Predictions of a model fitted to DFT for known or invented materials.

amorphous As50Mg40Al6Zr4 oxide | ML-r2SCAN (remark: a learned potential made the glass) | E_form: -2.46 eV atom⁻¹